ML estimates for known or invented materials (not first-principles results).

compound; space group; theory; high-frequency dielectric constant
Ba3MgTa2O9; Cc; ML-DFT-r2SCAN; 4.2